Machine-learning estimates, not calculations

Within ML-estimated r2SCAN+rVV10, the Ta3AlC2(0001)/RbDyS2(0001) interface (remark: this method failed a lab check: work of separation) is found to have a work of separation per unit area of 0.35 J m-2.
the V2GaC(0001)/gallium(II) sulfide (0001) interface was studied in ML-estimated r2SCAN+rVV10 (remark: this method failed a lab check: work of separation), where its work of separation per unit area equals 1.5 J m-2.
Within ML-estimated r2SCAN+rVV10, the bismuth(01-12)/zinc monoantimonide (010) interface (remark: this method failed a lab check: work of separation) is found to have a work of separation per unit area of 0.65 J m-2.
Within ML-estimated r2SCAN+rVV10, the Zr3Ge(100)/VIr3(100) interface is found to have a work of separation per unit area of 5.02 J m-2.